| Crystal | Theory | Unrelaxed W_sep [J/m^2] |
|---|---|---|
| AuAl2(111)/1L α-In2Se3 (octahedral In down) junction | ML-r2SCAN+rVV10 | 1.39 |
| Rh(111)/1L PtSe2 junction | ML-r2SCAN+rVV10 | 1.84 |
| Pb(111)/1L InSe junction | ML-r2SCAN+rVV10 | 0.35 |
| Mo(111)/1L WSSe (S side down) junction | ML-r2SCAN+rVV10 | 1.84 |
| Ir(111)/1L MoSSe (Se side down) junction | ML-r2SCAN+rVV10 | 1.17 |
| Sc(0001)/1L SnSe2 junction | ML-r2SCAN+rVV10 | 7.67 |
| Ag(100)/1L PbI2 junction | ML-r2SCAN+rVV10 | 0.40 |
| Ir(100)/1L HfS2 junction | ML-r2SCAN+rVV10 | 2.03 |
| Cu3Au(111)/1L SnO junction | ML-r2SCAN+rVV10 | 1.19 |
| Ir(110)/1L HfS2 junction | ML-r2SCAN+rVV10 | 2.07 |
| monolayer PtTe2 on NbC(100) | ML-r2SCAN+rVV10 | 0.88 |
| VS2/1L MoS2 junction | ML-r2SCAN+rVV10 | 0.33 |
| Ru(0001)/1L Sb2Te3 junction | ML-r2SCAN+rVV10 | 1.99 |
| monolayer antimonene on Td-WTe2 | ML-r2SCAN+rVV10 | 0.23 |
| As(01-12)/1L BiOBr junction | ML-r2SCAN+rVV10 | 0.27 |